# Output of a DFT surrogate for known or invented materials

the NaTaO3/Ba0.5Ca0.5Sn0.75Ge0.25O3 heterojunction, coherently strained to (001)-oriented SrZr0.75Sn0.25O3 was studied in an ML model of a dielectric-dependent hybrid+SOC (remark: this method failed a lab check), where its Ec(Ba0.5Ca0.5Sn0.75Ge0.25O3) - Ec(NaTaO3) equals -0.92 eV.
Within an ML model of a dielectric-dependent hybrid+SOC, the SrZr0.75Hf0.25O3/Ba0.5Sr0.5Zr0.25Sn0.75O3 heterojunction, coherently strained to (001)-oriented LaScO3 (remark: this method failed a lab check) is found to have an Ec(Ba0.5Sr0.5Zr0.25Sn0.75O3) - Ec(SrZr0.75Hf0.25O3) of -1.00 eV.
Within an ML model of a dielectric-dependent hybrid+SOC, Sr0.5Pb0.5SnO3/BiAl0.25Sc0.75O3 on NaNb0.75Sb0.25O3(001) (remark: this method failed a lab check) is found to have an Ec(BiAl0.25Sc0.75O3) - Ec(Sr0.5Pb0.5SnO3) of 0.27 eV.
Within an ML model of a dielectric-dependent hybrid+SOC, the PbHf0.5Sn0.5O3/BiInO3 heterojunction, coherently strained to (001)-oriented PbSnO3 (remark: this method failed a lab check) is found to have an Ec(BiInO3) - Ec(PbHf0.5Sn0.5O3) of 0.05 eV.
Within an ML model of a dielectric-dependent hybrid+SOC, the LaScO3/BiAl0.25Sc0.75O3 heterojunction, coherently strained to (001)-oriented LaAl0.75Sc0.25O3 (remark: this method failed a lab check) is found to have an Ec(BiAl0.25Sc0.75O3) - Ec(LaScO3) of -1.74 eV.
the La0.5Y0.5ScO3/BaZrO3 heterojunction, coherently strained to (001)-oriented LaAl0.5Y0.5O3 was studied in an ML model of a dielectric-dependent hybrid+SOC (remark: this method failed a lab check), where its Ec(BaZrO3) - Ec(La0.5Y0.5ScO3) equals -1.47 eV.
Within an ML model of a dielectric-dependent hybrid+SOC, the Ba0.5Sr0.5TiO3/NaSbO3 heterojunction, coherently strained to (001)-oriented SrTiO3 (remark: this method failed a lab check) is found to have an Ec(NaSbO3) - Ec(Ba0.5Sr0.5TiO3) of -1.10 eV.
BaGeO3/Sr0.5Pb0.5Sn0.75Ti0.25O3 on KNbO3(001) was studied in an ML model of a dielectric-dependent hybrid+SOC (remark: this method failed a lab check), where its Ec(Sr0.5Pb0.5Sn0.75Ti0.25O3) - Ec(BaGeO3) equals 2.75 eV.
Within an ML model of a dielectric-dependent hybrid+SOC, the K0.5Na0.5Ta0.5Nb0.5O3/AgTa0.25Sb0.75O3 heterojunction, coherently strained to (001)-oriented KNbO3 (remark: this method failed a lab check) is found to have an Ec(AgTa0.25Sb0.75O3) - Ec(K0.5Na0.5Ta0.5Nb0.5O3) of -0.84 eV.
Sr0.5Ca0.5SnO3/KTaO3 on NaNbO3(001) was studied in an ML model of a dielectric-dependent hybrid+SOC (remark: this method failed a lab check), where its Ec(KTaO3) - Ec(Sr0.5Ca0.5SnO3) equals -0.81 eV.
the BaSnO3/KTaO3 heterojunction, coherently strained to (001)-oriented K0.5Ag0.5NbO3 was studied in an ML model of a dielectric-dependent hybrid+SOC (remark: this method failed a lab check), where its Ec(KTaO3) - Ec(BaSnO3) equals 0.40 eV.
KNbO3/Sr0.5Pb0.5Hf0.5Ti0.5O3 on Ba0.5Pb0.5TiO3(001) was studied in an ML model of a dielectric-dependent hybrid+SOC (remark: this method failed a lab check), where its Ec(Sr0.5Pb0.5Hf0.5Ti0.5O3) - Ec(KNbO3) equals 1.43 eV.
PbSnO3/LaInO3 on K0.5Ag0.5Ta0.75Sb0.25O3(001) was studied in an ML model of a dielectric-dependent hybrid+SOC (remark: this method failed a lab check), where its Ec(LaInO3) - Ec(PbSnO3) equals 1.48 eV.
the β-Al0.5In0.25Ga1.25O3/β-AlIn0.5Ga0.5O3 heterojunction, coherently strained to (010)-oriented β-Al0.5Ga1.5O3 was studied in an ML model of a dielectric-dependent hybrid+SOC (remark: this method failed a lab check), where its Ec(β-AlIn0.5Ga0.5O3) - Ec(β-Al0.5In0.25Ga1.25O3) equals -0.23 eV.
the β-(In0.125Ga0.875)2O3/β-AlGaO3 heterojunction, coherently strained to (−201)-oriented β-Al0.75In0.5Ga0.75O3 was studied in an ML model of a dielectric-dependent hybrid+SOC (remark: this method failed a lab check), where its Ec(β-AlGaO3) - Ec(β-In0.25Ga1.75O3) equals 0.76 eV.
the Ba0.5Pb0.5TiO3/LaAl0.75In0.25O3 heterojunction, coherently strained to (001)-oriented NaNbO3 was studied in an ML model of a dielectric-dependent hybrid+SOC (remark: this method failed a lab check), where its Ec(LaAl0.75In0.25O3) - Ec(Ba0.5Pb0.5TiO3) equals 2.76 eV.
Within an ML model of a dielectric-dependent hybrid+SOC, the NaSbO3/SrGeO3 heterojunction, coherently strained to (001)-oriented LSAT (remark: this method failed a lab check) is found to have an Ec(SrGeO3) - Ec(NaSbO3) of -0.36 eV.
Within an ML model of a dielectric-dependent hybrid+SOC, the LaScO3/AgSbO3 heterojunction, coherently strained to (001)-oriented LaAl0.5Ga0.5O3 (remark: this method failed a lab check) is found to have an Ec(AgSbO3) - Ec(LaScO3) of -4.04 eV.
Within an ML model of a dielectric-dependent hybrid+SOC, the BaSnO3/BiSc0.25In0.75O3 heterojunction, coherently strained to (001)-oriented Ba0.5Pb0.5HfO3 (remark: this method failed a lab check) is found to have an Ec(BiSc0.25In0.75O3) - Ec(BaSnO3) of 1.74 eV.
Within an ML model of a dielectric-dependent hybrid+SOC, the β-Al0.75In0.5Ga0.75O3/β-Al1.25In0.5Ga0.25O3 heterojunction, coherently strained to (010)-oriented β-In0.5Ga1.5O3 (remark: this method failed a lab check) is found to have an Ec(β-Al1.25In0.5Ga0.25O3) - Ec(β-Al0.75In0.5Ga0.75O3) of 0.39 eV.
Within an ML model of a dielectric-dependent hybrid+SOC, the LaLuO3/Sr0.5Pb0.5HfO3 heterojunction, coherently strained to (001)-oriented SrHf0.75Ti0.25O3 (remark: this method failed a lab check) is found to have an Ec(Sr0.5Pb0.5HfO3) - Ec(LaLuO3) of -2.13 eV.
YGaO3/KTa0.5Nb0.5O3 on AgNbO3(001) was studied in an ML model of a dielectric-dependent hybrid+SOC (remark: this method failed a lab check), where its Ec(KTa0.5Nb0.5O3) - Ec(YGaO3) equals -2.44 eV.
the SrTiO3/NaTa0.25Sb0.75O3 heterojunction, coherently strained to (001)-oriented BaSnO3 was studied in an ML model of a dielectric-dependent hybrid+SOC (remark: this method failed a lab check), where its Ec(NaTa0.25Sb0.75O3) - Ec(SrTiO3) equals -0.71 eV.
the La0.5Bi0.5ScO3/KTa0.75Nb0.25O3 heterojunction, coherently strained to (001)-oriented CaSnO3 was studied in an ML model of a dielectric-dependent hybrid+SOC (remark: this method failed a lab check), where its Ec(KTa0.75Nb0.25O3) - Ec(La0.5Bi0.5ScO3) equals -1.32 eV.